Q: What does ML-r²SCAN+rVV10 give for monoclinic BeHg₂Te₂Se in P2₁, #4 (remark: without LO-TO splitting)?
A: The ω_max(Γ) is 490 cm⁻¹.

Task: estimate the ML-HSE06 hybrid DFT result for Sr3Al3TaGe2O14 in P1 (remark: without LO-TO splitting).
Answer: ω_max(Γ) 920 cm⁻¹

Task: estimate the ML-r²SCAN+rVV10 result for orthorhombic Y₅As₄Te in Immm, #71 (remark: without LO-TO splitting).
Answer: ω_max(Γ) 225 cm⁻¹

Task: estimate the ML-r2SCAN meta-GGA result for monoclinic Pr₂OTe₂ in P2₁/c, #14 (remark: without LO-TO splitting).
Answer: ω_max(Γ) 403 cm⁻¹

Q: What does ML-r²SCAN+rVV10 give for PdTaBO6 in Pca21 (remark: without LO-TO splitting)?
A: The ω_max(Γ) is 1047 cm⁻¹.

Q: What does ML-r²SCAN+rVV10 give for cubic Bi₂Rb in Fd3̄m, #227 (remark: without LO-TO splitting)?
A: The ω_max(Γ) is 106 cm⁻¹.

Q: What does ML-r2SCAN meta-GGA give for hexagonal NaBr (sodium bromide) in P6₃mc, #186 (remark: without LO-TO splitting)?
A: The ω_max(Γ) is 182 cm⁻¹.

Task: estimate the ML-r2SCAN meta-GGA result for Y2Cu2O5 in C2/m (remark: without LO-TO splitting).
Answer: ω_max(Γ) 640 cm⁻¹

Q: What does ML-r²SCAN+rVV10 give for RbBaCe3TiSi2S12 in P-1 (remark: without LO-TO splitting)?
A: The ω_max(Γ) is 584 cm⁻¹.

Task: estimate the ML-PBE0 result for cubic PaGaSr₂O₆ in Fm3̄m, #225 (remark: without LO-TO splitting).
Answer: ω_max(Γ) 808 cm⁻¹

Q: What does ML-r²SCAN+rVV10 give for hexagonal W₂SnLu₁₂S₁₂ in P6₄22, #181 (remark: without LO-TO splitting)?
A: The ω_max(Γ) is 348 cm⁻¹.

Q: What does ML-r2SCAN meta-GGA give for trigonal Ag₂Mg₃As₃O₁₂ in P3̄, #147 (remark: without LO-TO splitting)?
A: The ω_max(Γ) is 889 cm⁻¹.

Task: estimate the ML-r²SCAN+U result for orthorhombic MnMgGeO₄ in Imma, #74 (remark: without LO-TO splitting).
Answer: ω_max(Γ) 706 cm⁻¹

Q: What does ML-r²SCAN+U give for tetragonal MoPt₂O₆ in P4₂/mnm, #136 (remark: without LO-TO splitting)?
A: The ω_max(Γ) is 749 cm⁻¹.

Task: estimate the ML-r2SCAN meta-GGA result for YGe2Te3 in Amm2 (remark: without LO-TO splitting).
Answer: ω_max(Γ) 184 cm⁻¹

Q: What does ML-r²SCAN+rVV10 give for Sc6GeS3 in R-3m (remark: without LO-TO splitting)?
A: The ω_max(Γ) is 357 cm⁻¹.

Q: What does ML-r²SCAN+rVV10 give for orthorhombic ZnBaCl₄ in Pnna, #52 (remark: without LO-TO splitting)?
A: The ω_max(Γ) is 315 cm⁻¹.

Task: estimate the ML-r2SCAN meta-GGA result for orthorhombic Lu₂ErKGe₃O₁₁ in Pnma, #62 (remark: without LO-TO splitting).
Answer: ω_max(Γ) 891 cm⁻¹

Task: estimate the ML-r2SCAN meta-GGA result for palmierite-type Ba₃V₂O₈ (remark: without LO-TO splitting).
Answer: ω_max(Γ) 882 cm⁻¹

Q: What does ML-r2SCAN meta-GGA give for monoclinic ZnLaBr₅ in C2, #5 (remark: without LO-TO splitting)?
A: The ω_max(Γ) is 228 cm⁻¹.

Task: estimate the ML-r2SCAN meta-GGA result for Na3Tl3CdF8 in P63/mmc (remark: without LO-TO splitting).
Answer: ω_max(Γ) 402 cm⁻¹

Q: What does ML-r2SCAN meta-GGA give for Tl6OsSe4O19 in P1 (remark: without LO-TO splitting)?
A: The ω_max(Γ) is 899 cm⁻¹.

Q: What does ML-r2SCAN meta-GGA give for trigonal Fe₃MnSr₂As₄ in P3̄m1, #164 (remark: without LO-TO splitting)?
A: The ω_max(Γ) is 257 cm⁻¹.

Task: estimate the ML-r²SCAN+rVV10 result for orthorhombic ZnCu₂SiTe₂Se₂ in Fmm2, #42 (remark: without LO-TO splitting).
Answer: ω_max(Γ) 372 cm⁻¹

Task: estimate the ML-r2SCAN meta-GGA result for monoclinic K₃Rh(C₂O₄)₂Fe₂·4H₂O in C2/m, #12 (remark: without LO-TO splitting).
Answer: ω_max(Γ) 3536 cm⁻¹

Q: What does ML-r²SCAN+U give for rhombohedral TiCoSr₃O₆ in R3̄c, #167 (remark: without LO-TO splitting)?
A: The ω_max(Γ) is 652 cm⁻¹.

Q: What does ML-r2SCAN meta-GGA give for Ti8CN7 in Fm-3m (remark: without LO-TO splitting)?
A: The ω_max(Γ) is 678 cm⁻¹.

Task: estimate the ML-r²SCAN+rVV10 result for triclinic In₂SiAsTe₂ in P1̄, #2 (remark: without LO-TO splitting).
Answer: ω_max(Γ) 504 cm⁻¹

Task: estimate the ML-r2SCAN meta-GGA result for monoclinic Cs₂KBC₆N₆ in P2₁/c, #14 (remark: without LO-TO splitting).
Answer: ω_max(Γ) 2307 cm⁻¹

Q: What does ML-r²SCAN+U give for Na2CoO3 in Cmce (remark: without LO-TO splitting)?
A: The ω_max(Γ) is 744 cm⁻¹.

Q: What does ML-r2SCAN meta-GGA give for Ba4PbO5 in P-4b2 (remark: without LO-TO splitting)?
A: The ω_max(Γ) is 445 cm⁻¹.

Task: estimate the ML-r2SCAN meta-GGA result for monoclinic La₂O₄ in C2/m, #12 (remark: without LO-TO splitting).
Answer: ω_max(Γ) 889 cm⁻¹